Estimated by a model fitted to DFT

{"compound": "P6_3/mmc AuSn (0001) covered by Fm-3m CoSi2 (110)", "method": "surrogate r2SCAN+rVV10", "work of separation W_sep [J m⁻²]": 2.25}
{"compound": "P4/mbm Nb3Si2 (100) covered by Im-3m Fe (110)", "method": "surrogate r2SCAN+rVV10", "work of separation W_sep [J m⁻²]": 4.36}
{"compound": "I4/mcm Ta2Si (211) covered by Fm-3m Cu (100)", "method": "surrogate r2SCAN+rVV10", "work of separation W_sep [J m⁻²]": 3.86}
{"compound": "Fm-3m Al(100) on Cmcm ScSi(001)", "method": "surrogate r2SCAN+rVV10", "work of separation W_sep [J m⁻²]": 1.79}
{"compound": "Im-3m Cr(111) on F-43m ZnTe(110)", "method": "surrogate r2SCAN+rVV10", "remark": "this method failed a lab check: work of separation", "work of separation W_sep [J m⁻²]": 1.63}
{"compound": "I4/mmm TiAl3(001) on Fm-3m Pd(110)", "method": "surrogate r2SCAN+rVV10", "work of separation W_sep [J m⁻²]": 5.17}
{"compound": "Sc (0001)/NaCl (110) (rock salt structure)", "method": "surrogate r2SCAN+rVV10", "remark": "this method failed a lab check: a work of adhesion's change between two substrates", "work of separation W_sep [J m⁻²]": 0.88}
{"compound": "P-3m1 Sc2C (10-10) covered by Pbam Y4C5 (010)", "method": "surrogate r2SCAN+rVV10", "work of separation W_sep [J m⁻²]": 2.47}
{"compound": "Fm-3m ScSe (100) covered by P2_1/c Pd7Se2 (10-1)", "method": "surrogate r2SCAN+rVV10", "work of separation W_sep [J m⁻²]": 2.27}
{"compound": "C2/m CoGe (100) covered by P4/mmm TiAl (101)", "method": "surrogate r2SCAN+rVV10", "work of separation W_sep [J m⁻²]": 3.46}
{"compound": "R-3m AgInO2(11-20) on Pnma SrZnO2(100)", "method": "surrogate r2SCAN+rVV10", "work of separation W_sep [J m⁻²]": 1.19}
{"compound": "Fm-3m Th(100) on Fm-3m Cs2TeBr6(100)", "method": "surrogate r2SCAN+rVV10", "remark": "this method failed a lab check: work of separation", "work of separation W_sep [J m⁻²]": 0.44}
{"compound": "P-3m1 Nd2O3 (0001) covered by P6_3/mmc Mg (0001)", "method": "surrogate r2SCAN+rVV10", "remark": "this method failed a lab check: work of separation", "work of separation W_sep [J m⁻²]": 0.69}
{"compound": "Fm-3m SrF2 (111) covered by P2_13 PtAl (111)", "method": "surrogate r2SCAN+rVV10", "remark": "this method failed a lab check: work of separation", "work of separation W_sep [J m⁻²]": 0.8}
{"compound": "Fm-3m HfN (100) covered by Cmcm TaB (010)", "method": "surrogate r2SCAN+rVV10", "work of separation W_sep [J m⁻²]": 6.06}
{"compound": "P4/nmm BiOCl (001) covered by I-4 Zr3Te (100)", "method": "surrogate r2SCAN+rVV10", "remark": "this method failed a lab check: work of separation", "work of separation W_sep [J m⁻²]": 0.96}